Machine-learning estimates for real and hypothetical materials (not first-principles results):

Calculations on I4/mcm W5Si3(110) on I41/a NbO2(101) with ML-r2SCAN+rVV10 with HSE06 band edges (remark: this method failed a lab check) yield a Φ_Bn of 0.40 eV. Calculations on P6/mmm LaCu2(10-11) on P-3m1 CaZn2As2(0001) with ML-r2SCAN+rVV10 with HSE06 band edges (remark: this method failed a lab check) yield a Φ_Bn of 0.72 eV. With ML-r2SCAN+rVV10 with HSE06 band edges, we obtain for P-3m1 Sc2C(01-11) on Fm-3m NaBr(100) (remark: this method failed a lab check) a Φ_Bn of 0.57 eV. Calculations on hexagonal Ru (10-11)/body-centered cubic Ag₃PO₄ (110) with ML-r2SCAN+rVV10 with HSE06 band edges (remark: this method failed a lab check) yield a Φ_Bn of 0.30 eV. With ML-r2SCAN+rVV10 with HSE06 band edges, we obtain for cubic Fe (110)/trigonal SrSb₂O₆ (10-11) (remark: this method failed a lab check) a Φ_Bn of 0.60 eV. With ML-r2SCAN+rVV10 with HSE06 band edges, we obtain for face-centered cubic Au (100)/tetragonal Si₃Ge (210) [diamond structure (310)] (remark: this method failed a lab check) a Φ_Bn of 0.55 eV. With ML-r2SCAN+rVV10 with HSE06 band edges, we obtain for Fm-3m Au(100) on Pnma BaSi2O5(100) (remark: this method failed a lab check) a Φ_Bn of 4.55 eV. Calculations on hexagonal SrAg₅ (10-10)/β-BaO₂H₂ (001) with ML-r2SCAN+rVV10 with HSE06 band edges (remark: this method failed a lab check) yield a Φ_Bn of 1.99 eV. Calculations on monoclinic CoGe (001)/tetragonal Cu₂WS₄ (001) with ML-r2SCAN+rVV10 with HSE06 band edges (remark: this method failed a lab check) yield a Φ_Bn of 0.75 eV. With ML-r2SCAN+rVV10 with HSE06 band edges, we obtain for hexagonal Ti₂InN (10-10)/cubic GaSb (111)A, lattice match 3 (remark: this method failed a lab check) a Φ_Bn of 0.57 eV. Calculations on pyrite-type PdSb₂ (100)/HfO₂ (010) [Pbca] with ML-r2SCAN+rVV10 with HSE06 band edges (remark: this method failed a lab check) yield a Φ_Bn of 1.92 eV. Calculations on body-centered cubic Mo (100)/cubic InSb (110) with ML-r2SCAN+rVV10 with HSE06 band edges (remark: this method failed a lab check) yield a Φ_Bn of -0.11 eV. Calculations on hexagonal TaSi₂ (10-10)/cubic SrO (100) with ML-r2SCAN+rVV10 with HSE06 band edges (remark: this method failed a lab check) yield a Φ_Bn of 0.90 eV. Calculations on cubic TiC (100)/monoclinic BeP₂ (11-1) with ML-r2SCAN+rVV10 with HSE06 band edges (remark: this method failed a lab check) yield a Φ_Bn of 0.77 eV. With ML-r2SCAN+rVV10 with HSE06 band edges, we obtain for NaCl-type InTe (110)/B3 AlSb (100) (remark: this method failed a lab check) a Φ_Bn of 1.10 eV. Calculations on cubic Fe (100)/cubic Cs₂TeCl₆ (100), lattice match 2 with ML-r2SCAN+rVV10 with HSE06 band edges (remark: this method failed a lab check) yield a Φ_Bn of 1.20 eV. With ML-r2SCAN+rVV10 with HSE06 band edges, we obtain for hexagonal Ti (0001)/spinel MgSc₂S₄ (110) (remark: this method failed a lab check) a Φ_Bn of 0.16 eV. With ML-r2SCAN+rVV10 with HSE06 band edges, we obtain for hexagonal WB₂ (10-12)/antifluorite K₂Te (111) (remark: this method failed a lab check) a Φ_Bn of 1.02 eV. With ML-r2SCAN+rVV10 with HSE06 band edges, we obtain for I41md NbAs(001) on Fm-3m HfO2(111) (remark: this method failed a lab check) a Φ_Bn of 1.44 eV. Calculations on P4/nmm TaMoN(001) on P21/c La2Si2O7(001) with ML-r2SCAN+rVV10 with HSE06 band edges (remark: this method failed a lab check) yield a Φ_Bn of 2.26 eV. With ML-r2SCAN+rVV10 with HSE06 band edges, we obtain for orthorhombic Ru₄Si₃ (001)/tetragonal Cu₂HgSiTe₄ (110), lattice match 3 (remark: this method failed a lab check) a Φ_Bn of 0.35 eV. Calculations on hexagonal Ti (10-10)/orthorhombic Ag₂GeS₃ (100) with ML-r2SCAN+rVV10 with HSE06 band edges (remark: this method failed a lab check) yield a Φ_Bn of 0.52 eV. Calculations on Pm-3m FeCo(110) on Pnma MgB4(100) with ML-r2SCAN+rVV10 with HSE06 band edges (remark: this method failed a lab check) yield a Φ_Bn of 1.10 eV. With ML-r2SCAN+rVV10 with HSE06 band edges, we obtain for Fm-3m TaC(100) on Pnma BaCO3(101) (remark: this method failed a lab check) a Φ_Bn of 1.96 eV. With ML-r2SCAN+rVV10 with HSE06 band edges, we obtain for P63/mcm Zr5Si3(10-10) on F-43m ZnSe(110) (remark: this method failed a lab check) a Φ_Bn of 0.48 eV. With ML-r2SCAN+rVV10 with HSE06 band edges, we obtain for tetragonal ZrSiS (001)/tetragonal Bi₂OS₂ (001) (remark: this method failed a lab check) a Φ_Bn of 0.05 eV. Calculations on hexagonal Ti₂InN (0001)/cubic TiNiSn (100) with ML-r2SCAN+rVV10 with HSE06 band edges (remark: this method failed a lab check) yield a Φ_Bn of 0.11 eV. With ML-r2SCAN+rVV10 with HSE06 band edges, we obtain for 413 MAX phase AlTi₄N₃ (0001)/zircon-type HfSiO₄ (100) (remark: this method failed a lab check) a Φ_Bn of 2.04 eV. Calculations on P-3m1 Sb2Te(0001) on Fd-3m La2Hf2O7(110) with ML-r2SCAN+rVV10 with HSE06 band edges (remark: this method failed a lab check) yield a Φ_Bn of 3.49 eV. With ML-r2SCAN+rVV10 with HSE06 band edges, we obtain for ε-Cu₁₅Si₄ (100)/cubic AlP (110) (remark: this method failed a lab check) a Φ_Bn of 0.73 eV. With ML-r2SCAN+rVV10 with HSE06 band edges, we obtain for orthorhombic Fe₃Al₂Si₄ (010)/tetragonal CuAlS₂ (101) (remark: this method failed a lab check) a Φ_Bn of 1.65 eV. With ML-r2SCAN+rVV10 with HSE06 band edges, we obtain for cubic LiZn (100)/orthorhombic GeAsSe (001) (remark: this method failed a lab check) a Φ_Bn of 0.89 eV.